Surrogate-model predictions

corundum Al₂O₃ (R3̄c), vacancy-mediated iron diffusion on the aluminum sublattice, 2- charge state
functional: surrogate DFT-r2SCAN
migration barrier: 2.54 eV

zincblende SiC, nearest-neighbor Au_Si–P_Si pair
functional: surrogate DFT-HSE06
remark: shallow levels aren't counted
(0/-1) level relative to the valence band maximum: 1.23 eV

monoclinic HfO2 (P21/c), K on Hf's site next to Ta on Hf's site
functional: surrogate DFT-HSE06
Eb (neutral defects, isolated defects minus complex): 3.95 eV